Crystal & Space group & System & Functional & Remark & Result \\
\hline
CoSiMo$_{10}$Ir$_{6}$Rh$_{6}$ & R3m & - & ML-HSE06 & - & predicted E$_{g}$ 0.00 eV \\
Si$_{28.8}$Zr$_{6.1}$Na$_{1.1}$O$_{51.2}$N$_{12.8}$ glass & - & - & ML-r²SCAN+rVV10 & a learned potential made the glass & mass density ρ$_{m}$ 2.91 g/cm³ \\
Ba2Sr2BeO5 & C2/m & - & ML-r²SCAN & - & ε(0) 19.1 \\
Cs$_{3}$LaV$_{2}$O$_{8}$ & C2 & - & ML-r²SCAN & - & electron effective mass m* 3.2 mₑ \\
Ti$_{6}$ReAu & Pm-3 & (100)-oriented surface & ML-r²SCAN+rVV10 & - & surface energy per unit area 2.40 J m⁻² \\
film of Os on a-ZrO$_{2}$ & - & - & ML-r²SCAN & a learned potential made the glass; this method failed a lab check & effective work function of the metal on the dielectric 4.48 eV \\
Cu2AlSe2S & Cc & - & ML-r²SCAN & without LO-TO splitting & ω$_{max}$(Γ) 414 cm⁻¹ \\
Te-Sb-Si-Se glass (28 at.% Sb, 24 at.% Si and 16 at.% Se, balance Te) & - & - & ML-HSE06 & a learned potential made the glass & predicted E$_{gap}$ (excl. tail states) 1.58 eV \\
amorphous Si58Ti35Ta7 oxide & - & - & ML-HSE06 & a learned potential made the glass & predicted E$_{g}$ (with band tails) 4.64 eV \\
Sc$_{3}$CoC$_{4}$/β-Ga$_{2}$O$_{3}$(100) Schottky junction & - & - & ML-r²SCAN with HSE06 band edges & this method failed a lab check & Schottky barrier height for electrons 0.01 eV \\
a-Hf$_{0.9}$Ge$_{0.1}$O$_{1.63}$N$_{0.18}$ gate dielectric on GaN & - & - & ML-r²SCAN with hybrid band edges & a learned potential made the glass; this method failed a lab check & conduction band offset (Hf$_{0.9}$Ge$_{0.1}$O$_{1.63}$N$_{0.18}$ relative to GaN) 1.60 eV \\
CoTe6O13 & P-1 & - & ML-r²SCAN, with PBEsol+U's ε∞ & - & ε(0) 25.8 \\